Within ML-r2SCAN+rVV10, Rb₃GeTe₃ (C2/c) is found to have an energy separation ΔE to the next valence band of 0.00 eV.
Ac₄IrO₉ (P1) was studied in ML-r2SCAN meta-GGA, where its theoretical density equals 8.7 g/cm³.